LaIrSn2Sb (C2/m, #12) by ML-r2SCAN -> 44 component of the elastic stiffness tensor in Voigt notation 38.3 GPa
EuY2TaO7 (Cmcm, #63) by ML-r2SCAN -> vibrational Helmholtz free energy at 600 K -61 meV atom⁻¹